Approximate values: calculated results with some random noise added.

We consider a F-on-O substitution adjacent to a Nb-on-Hf substitution (F$_\text{O}$–Nb$_\text{Hf}$) in monoclinic hafnium oxide (P2$_{1}$/c), for which the approximate hybrid DFT (HSE06) binding energy (neutral defects, isolated defects minus complex) is about 1.15 eV.
For a Ga-on-In substitution adjacent to a Ge-on-In substitution (Ga$_\text{In}$–Ge$_\text{In}$) in c-indium oxide, the binding energy (neutral defects, isolated defects minus complex) at the approximate hybrid DFT (HSE06) level of theory is about 0.36 eV.
The approximate hybrid DFT (HSE06) functional places the binding energy (neutral defects, isolated defects minus complex) for a C-on-O substitution adjacent to the F interstitial (C$_\text{O}$–F$_\text{i}$) in monoclinic zirconia (P2$_{1}$/c) (remark: C_O–F_i(0) can rearrange into a lower defect; the host may rearrange around C_O–F_i(0); C_O–F_i can rearrange into a lower defect; the host may rearrange around F_i(0); F_i can rearrange into a lower defect) at 3.83 eV.
As for Si on C's site next to interstitial F in 4H-SiC (P63mc), the binding energy (neutral defects, isolated defects minus complex) with approximate hybrid DFT (HSE06) comes out at about 1.7 eV.
In approximate hybrid DFT (HSE06), the binding energy (neutral defects, isolated defects minus complex) associated with a Zr-on-Y substitution adjacent to a Zr-on-Y substitution (Zr$_\text{Y}$–Zr$_\text{Y}$) in cubic yttrium oxide (Ia$\bar{3}$) is 0.63 eV.
Evaluating the binding energy (neutral defects, isolated defects minus complex) for a Be-on-Ga substitution adjacent to a Ga-on-Sb antisite (Be$_\text{Ga}$–Ga$_\text{Sb}$) in zinc-blende gallium antimonide (F$\bar{4}$3m) (remark: Ga_Sb(0) may not be converged) with approximate hybrid DFT (HSE06) gives 0.82 eV.
We consider N on O's site next to Sn on Hf's site in monoclinic HfO2 (P21/c), for which the approximate hybrid DFT (HSE06) binding energy (neutral defects, isolated defects minus complex) is about 0.47 eV.
Checked the approximate hybrid DFT (HSE06) binding energy (neutral defects, isolated defects minus complex) for a Ga-on-In substitution adjacent to a Ga-on-In substitution (Ga$_\text{In}$–Ga$_\text{In}$) in bixbyite indium oxide (Ia$\bar{3}$) and got -0.34 eV.
Using approximate hybrid DFT (HSE06), we find that the binding energy (neutral defects, isolated defects minus complex) for a Sn-on-In substitution adjacent to the H interstitial (Sn$_\text{In}$–H$_\text{i}$) in cubic indium oxide is about -0.06 eV.
